Estimated by a model fitted to DFT

- tetragonal tin(100)/cubic rhodium silicide (100): surrogate r²SCAN+rVV10 separation work 1.54 J/m²
- rhombohedral Ti5Al2C3(0001)/cubic titanium nitride (100): surrogate r²SCAN+rVV10 separation work 3 J/m²
- hafnium oxide (100) (Pca2_1)/tetragonal calcium tungstate (001): surrogate r²SCAN+rVV10 separation work 2.46 J/m²
- cubic niobium-germanium(100)/tetragonal tungsten trioxide (001): surrogate r²SCAN+rVV10 (remark: this method failed a lab check: work of separation) separation work 2.88 J/m²
- orthorhombic Cu3Sn(001)/rhombohedral strontium cyanamide (11-20): surrogate r²SCAN+rVV10 (remark: this method failed a lab check: work of separation) separation work 0.69 J/m²
- orthorhombic Hf3AlN(001)/monoclinic Ba3P14(010): surrogate r²SCAN+rVV10 (remark: this method failed a lab check: work of separation) separation work 2.28 J/m²
- tetragonal copper aluminum ditelluride (110)/rhombohedral cesium germanium iodide (11-20): surrogate r²SCAN+rVV10 separation work 0.33 J/m²
- cubic gallium phosphide (111)B/hexagonal lead iodide (0001): surrogate r²SCAN+rVV10 separation work 0.21 J/m²
- Zn(0001) on CaO(001) (rock salt structure): surrogate r²SCAN+rVV10 (remark: this method failed a lab check: a work of adhesion's change between two substrates) ideal work of separation (W_sep) 0.75 J/m²
- trigonal silica(10-10)/rhombohedral iridium trifluoride (01-12): surrogate r²SCAN+rVV10 separation work 3.47 J/m²
- tetragonal niobium arsenide (101)/4H silicon carbide (10-10): surrogate r²SCAN+rVV10 (remark: this method failed a lab check: work of separation) separation work 2.74 J/m²
- hexagonal sodium phosphide (10-10)/trigonal zirconium disulfide (0001): surrogate r²SCAN+rVV10 separation work 0.59 J/m²
- tetragonal zirconium monosulfide (001)/cubic LaZn(110): surrogate r²SCAN+rVV10 separation work 1.3 J/m²
- P63/mmc Ti(0001) on C2/m TiO(001): surrogate r²SCAN+rVV10 separation work 3.58 J/m²
- monoclinic molybdenum ditelluride (001)/rhombohedral RbTmS2(0001): surrogate r²SCAN+rVV10 (remark: this method failed a lab check: work of separation) separation work 0.26 J/m²
- Immm V3B4(001) on P6/mmm ThNi2(0001): surrogate r²SCAN+rVV10 separation work 5.54 J/m²